Machine-learning estimates, not calculations

Q: What does surrogate hybrid DFT (HSE06) give for a defect pair of a potassium dopant on a gallium site and a tellurium dopant on an arsenic site in gallium(III) arsenide (remark: shallow levels aren't counted)?
A: The (0/+) level relative to the valence band maximum is 0.22 eV.

Task: estimate the ML-predicted hybrid DFT (HSE06) result for a defect pair of an iodine dopant on an oxygen site and a titanium dopant on a beryllium site in wurtzite beryllia in P6$_3$mc.
Answer: binding energy for $\mathrm{I_{O}}^{+}$ + $\mathrm{Ti_{Be}}^{0}$ -> ($\mathrm{I_{O}}$–$\mathrm{Ti_{Be}}$)$^{+}$ (energy released on pairing) 1.18 eV

Q: What does ML-predicted hybrid DFT (HSE06) give for a defect pair of carbon at an interstitial site and copper at an interstitial site in elemental silicon?
A: The binding energy for $\mathrm{C_{i}}^{-}$ + $\mathrm{Cu_{i}}^{+}$ -> ($\mathrm{C_{i}}$–$\mathrm{Cu_{i}}$)$^{0}$ (energy released on pairing) is 1.38 eV.

Q: What does ML-predicted hybrid DFT (HSE06) give for Fe on Ga's site next to Te on O's site in β-Ga2O3 in C2/m (remark: shallow levels aren't counted)?
A: The (+/2+) level relative to the valence band maximum is 1.61 eV.

Task: estimate the ML-estimated hybrid DFT (HSE06) result for a defect pair of a sulfur dopant on a silicon site and potassium at an interstitial site in 4H-carborundum.
Answer: binding energy for $\mathrm{S_{Si}}^{0}$ + $\mathrm{K_{i}}^{+}$ + 2 e⁻ -> ($\mathrm{S_{Si}}$–$\mathrm{K_{i}}$)$^{-}$ (energy released on pairing) 0.9 eV

Task: estimate the ML-estimated hybrid DFT (HSE06) result for Al on Hf's site next to Sr on Zr's site in HfZrO4 in Pc (an ordered alloy).
Answer: binding energy for Fermi level at the conduction band minimum (energy released on pairing) 0.08 eV

Q: What does surrogate hybrid DFT (HSE06) give for a defect pair of a germanium substitutional and an indium substitutional in carbon in Fd$\bar{3}$m?
A: The binding energy for $\mathrm{Ge_{C}}^{0}$ + $\mathrm{In_{C}}^{+}$ -> ($\mathrm{Ge_{C}}$–$\mathrm{In_{C}}$)$^{+}$ (energy released on pairing) is 0.86 eV.

Task: estimate the ML-predicted hybrid DFT (HSE06) result for a defect pair of a hafnium dopant on a silicon site and a lutetium dopant on a silicon site in quartz (silicon dioxide) in P3$_2$21.
Answer: binding energy for Fermi level in the middle of the gap (energy released on pairing) -0.15 eV

Q: What does ML-estimated hybrid DFT (HSE06) give for a defect pair of a scandium dopant on an aluminum site and a tantalum dopant on an aluminum site in corundum (aluminium oxide) (remark: shallow levels aren't counted)?
A: The (+/2+) level relative to the valence band maximum is 4.57 eV.

Task: estimate the ML-predicted hybrid DFT (HSE06) result for B on Sn's site next to a vacancy of Sn in rutile SnO2 in P42/mnm.
Answer: binding energy for $\mathrm{B_{Sn}}^{-}$ + $\mathrm{v_{Sn}}^{0}$ -> ($\mathrm{B_{Sn}}$–$\mathrm{v_{Sn}}$)$^{-}$ (energy released on pairing) 1.04 eV

Task: estimate the estimated hybrid DFT (HSE06) result for Al on Si's site next to Na on Si's site in β-Si3N4 in P63/m.
Answer: binding energy for Fermi level at the valence band maximum (energy released on pairing) 0.76 eV

Q: What does ML-hybrid DFT (HSE06) give for a defect pair of a silicon dopant on a hafnium site and sodium at an interstitial site in monoclinic hafnium dioxide in P2$_1$/c?
A: The binding energy for $\mathrm{Si_{Hf}}^{2-}$ + $\mathrm{Na_{i}}^{+}$ -> ($\mathrm{Si_{Hf}}$–$\mathrm{Na_{i}}$)$^{-}$ (energy released on pairing) is 1.35 eV.

Q: What does ML-estimated DFT (r2SCAN) give for $\mathrm{v_{Ir}}$-mediated $\mathrm{Zn_{Ir}}$ diffusion in iridium?
A: The migration barrier is 2.32 eV.

Task: estimate the surrogate hybrid DFT (HSE06) result for a defect pair of a gallium interstitial and lithium at an interstitial site in gallium(III) nitride (remark: shallow levels aren't counted).
Answer: (2+/4+) level relative to the valence band maximum 1.54 eV

Task: estimate the surrogate hybrid DFT (HSE06) result for a defect pair of an indium dopant on a zirconium site and beryllium at an interstitial site in baddeleyite (zirconium oxide).
Answer: binding energy for neutral pair from neutral constituents (energy released on pairing) 3.81 eV

Task: estimate the ML-hybrid DFT (HSE06) result for a defect pair of an iodine dopant on an oxygen site and a silicon dopant on an indium site in indium gallium zinc oxide in P2/m (modeled as an ordered alloy) (remark: shallow levels aren't counted).
Answer: (2+/3+) level's depth below the conduction band minimum 2.84 eV